Within ML-r²SCAN+rVV10 with HSE06 band edges, a film of Pnnm CaBr2(010) on I4_1/amd ScVO4(100) is found to have a valence offset (film less substrate) of 1.57 eV.
Within ML-r²SCAN+rVV10 with HSE06 band edges, a film of R-3m Bi2GeTe4(0001) on R-3c Cr2O3(10-11) is found to have a valence offset (film less substrate) of 1.55 eV.